Surrogate-model predictions

Compound; Symmetry; System; Functional; Migration barrier [eV]
AlAs; F-43m; Nb_i carrying total charge +1, zinc-blende; estimated HSE06; 1.67